crystal; method; remark; formation energy per atom [eV/atom]
Ge26Te37Se37 glass; ML-r²SCAN+rVV10; a learned potential made the glass; -0.06
Ti0.73Sn0.27O0.819N0.787 glass; ML-r²SCAN+rVV10; a learned potential made the glass; -2.05
amorphous C88H12 at 2.665 g/cm³; ML-r²SCAN+rVV10; a learned potential made the glass; 0.52
a-Sn–Ga–B–O–N (35.9 at.% Sn, 3.63 at.% Ga, 0.81 at.% B, 22.08 at.% O and 37.59 at.% N); ML-r²SCAN+rVV10; a learned potential made the glass; -0.70
Ba22As13Se65 glass; ML-r²SCAN+rVV10; a learned potential made the glass; -0.71
amorphous Zr81Hf11La8 oxide; ML-r²SCAN+rVV10; a learned potential made the glass; -3.70
49.1Ta2O5·26.3Sc2O3·24.6ZrO2 glass; ML-r²SCAN+rVV10; a learned potential made the glass; -3.33
Si71Te29 glass; ML-r²SCAN+rVV10; a learned potential made the glass; 0.13
28.8P2O5·56.1SiO2·15.1B2O3 glass; ML-r²SCAN+rVV10; a learned potential made the glass; -2.57
Bi17Te57Se26 glass; ML-r²SCAN+rVV10; a learned potential made the glass; -0.02
Ge40N54H6 glass (at.%, ρ = 3.070 g/cm³); ML-r²SCAN+rVV10; a learned potential made the glass; -0.21
67.5SnO2·15.6In2O3·9.4Ga2O3·7.5ZnO glass; ML-r²SCAN+rVV10; a learned potential made the glass; -1.79
Fe69Si3N6H22 glass (ρ = 2.525 g/cm³); ML-r²SCAN+rVV10; a learned potential made the glass; 0.25
amorphous Sb24Ge4S72; ML-r²SCAN+rVV10; a learned potential made the glass; -0.10
Si0.92Hf0.08O0.211N1.193 glass; ML-r²SCAN+rVV10; a learned potential made the glass; -1.36
77.3HfO2·22.7Y2O3 glass; ML-r²SCAN+rVV10; a learned potential made the glass; -3.77
70HfO2·22TiO2·8SiO2 glass; ML-r²SCAN+rVV10; a learned potential made the glass; -3.58
Si0.84Al0.16O0.881N0.692 glass; ML-r²SCAN+rVV10; a learned potential made the glass; -2.06
77Ta2O5·23HfO2 glass; ML-r²SCAN+rVV10; a learned potential made the glass; -3.11
50Ta2O5·50Na2O glass; ML-r²SCAN+rVV10; a learned potential made the glass; -2.76
Ge31Sb25Se44 glass; ML-r²SCAN+rVV10; a learned potential made the glass; -0.08
amorphous Hf90Cu4Ta4Nb2 oxide; ML-r²SCAN+rVV10; a learned potential made the glass; -3.62
non-crystalline Ni64Zr17B11P8; ML-r²SCAN; a learned potential made the glass; -0.41
Co53B37S10 glass; ML-r²SCAN; a learned potential made the glass; -0.07
amorphous H52Zn28N20 at 2.353 g/cm³; ML-r²SCAN+rVV10; a learned potential made the glass; -0.15
amorphous Na66Si34 oxynitride with 45% N; ML-r²SCAN+rVV10; a learned potential made the glass; -1.75
(In2O3)0.356(ZnO)0.485(Ga2O3)0.159 glass; ML-r²SCAN+rVV10; a learned potential made the glass; -1.76
87.5SnO2·8.3SiO2·4.2Al2O3 glass; ML-r²SCAN+rVV10; a learned potential made the glass; -1.91
amorphous Ge31Te33S28Se8; ML-r²SCAN+rVV10; a learned potential made the glass; -0.11
74.2TiO2·25.8Bi2O3 glass; ML-r²SCAN+rVV10; a learned potential made the glass; -2.60
47.5HfO2·42ZrO2·10.5Nb2O5 glass; ML-r²SCAN+rVV10; a learned potential made the glass; -3.52
B37C52H11 glass (at.%, ρ = 2.262 g/cm³); ML-r²SCAN+rVV10; a learned potential made the glass; 0.36